Read every value below as a machine-learned estimate of what the stated method would give, not as a calculation or measurement. Some random noise has been added.

For a film of Cu(001) on RuB₂(110) with Cl at a dose of 1.0e15 cm^-2 at the interface (remark: this method has passed no lab check, and failed one on pairs that react), we find the ML-r2SCAN+rVV10 impurity-modified work of separation to be 1.0 J m⁻².
For the relaxed work of adhesion for Ag(111) on Si₂N₂O(010) with 7.0 atoms/nm² of F trapped beneath the film (remark: this method failed its lab check), the ML-r2SCAN+rVV10 value is 0.8 J m⁻².
For the interfacial work of separation (both surfaces relaxed, impurity retained by the one that binds it more strongly) for a layer of Ir(111) on a substrate of B-terminated VB₂(0001) with 5.6 atoms/nm² of Cl sandwiched between them (remark: this method has passed no lab check, and failed one on pairs that react), the ML-r2SCAN+rVV10 value is 0.5 J m⁻².
[ML-r2SCAN+rVV10] The film-substrate work of separation (including relaxation, with the impurity remaining on the surface where it is more stable) for the Ta(110)-on-AlF₃(01-12) interface carrying 1.0e15 atoms/cm² of S (remark: this method failed a lab check: a work of adhesion's change between two substrates) is 0.5 J m⁻².
The table lists the ML-r²SCAN relaxed interfacial work of separation for MoB₂(01-12) coated with Ir(111), with H at an areal density of 2.3 nm^-2 at the boundary (remark: not checked against measurements) as about 3.19 J m⁻².
Density functional theory with ML-r2SCAN+rVV10 puts the impurity-modified work of separation for Cu(001) on Ta₃N₅(110) with B at a dose of 1.2e15 cm^-2 between them (remark: this method failed its lab check) at 1.8 J m⁻².
In ML-r2SCAN+rVV10, the work of separation (relaxed, with the impurity staying on whichever surface gives the lower energy) associated with a layer of Ta(110) on a substrate of Ti-terminated Ti₅Si₃(0001) with 7.0 atoms/nm² of F sandwiched between them (remark: this method has passed no lab check, and failed one on pairs that react) is 1.6 J m⁻².
For the Pd(111)-on-SrSnO₃(001) interface carrying 0.43 ML of B (remark: not checked against measurements), the separation energy per unit area (after relaxation, impurity kept on the side that minimizes the energy) expected from ML-r²SCAN is 2.4 J m⁻².
The ML-r²SCAN relaxed work of separation (impurity left on the energetically preferred surface) for an overlayer of Na(110) on B-terminated ZrB₂(0001) with an amount of S equivalent to 1 ML at the buried interface (remark: not checked against measurements) is 0.3 J m⁻².
In the case of Sb(0001) deposited over 4.8 O atoms per square nanometre on W₂C(111) (remark: this method has passed no lab check, and failed one on pairs that react), the interfacial work of separation from ML-r2SCAN+rVV10 is about 0.53 J m⁻².
With exchange and correlation described by ML-r²SCAN, the work of separation (relaxed, with the impurity staying on whichever surface gives the lower energy) for Au(111) in contact with MgWO₄(010) across an interface containing a sheet density of 1.4e15 S atoms per cm² (remark: not checked against measurements) is 0.05 J m⁻².
Modelling a film of Cu(111) on β-gallia-structured Ga₂O₃(100) with B at 5.7 atoms per nm² at the interface (remark: not checked against measurements) with ML-r²SCAN, one finds that the interfacial work of separation is 0.9 J m⁻².
As for NiAl(110) bonded to YOF(0001) with a sheet density of 6.0e14 S atoms per cm² in between (remark: this method failed a lab check: a work of adhesion's change between two substrates), the work of separation after relaxation with ML-r2SCAN+rVV10 comes out at 0.3 J m⁻².
Q: What is the ML-r²SCAN separation energy per unit area (after relaxation, impurity kept on the side that minimizes the energy) for a film of Ag(001) on MoO₂(100) with Cr at 0.85 monolayer coverage at the interface (remark: not checked against measurements)? A: 1.9 J m⁻².
We consider Pb(111)/B-terminated TaB₂(0001) with 5.4e14 B atoms per square centimetre between film and substrate (remark: this method has passed no lab check, and failed one on pairs that react), for which the ML-r2SCAN+rVV10 work of separation (relaxed separated slabs minus the joined interface, per unit area, with the impurity on its preferred side) is about 1.0 J m⁻².
The ML-r²SCAN functional places the relaxed film-substrate work of separation for a film of Zn(0001) on Ti-terminated Ti₂AlC(0001) with F at 12.4 atoms per nm² at the interface (remark: not checked against measurements) at about 0.0 J m⁻².
According to ML-r²SCAN, the relaxed film-substrate work of separation for the interface between Os(0001) and B-terminated NbB₂(0001) containing 12.0 atoms/nm² of H (remark: not checked against measurements) equals about 1.18 J m⁻².
The ML-r2SCAN+rVV10 prediction for the relaxed separation energy per unit area of W(110) on B-terminated W₂B(001) with 3.2e14 O atoms per square centimetre trapped beneath the film (remark: this method has passed no lab check, and failed one on pairs that react) is 3.70 J m⁻².
